ML estimates for possibly hypothetical materials:

At the ML-r²SCAN level, the actinium iridium silicide AcIr₆Si₄ in P6̄m2 shows an elastic shear modulus of 114 GPa. According to ML-r2SCAN+rVV10, Ta₂Ir₂PSb in I4̄2d has an elastic shear modulus of 81 GPa.